MgNi$_2$O$_3$ (space group Immm, no. 71) by ML-r2SCAN+U => specific isochoric heat capacity c$_v$ at T = 298 K 0.618 J g⁻¹ K⁻¹
Y3CrIn4Cu4O12 (space group P-1) by ML-r2SCAN+rVV10 => elastic modulus (E) 114 GPa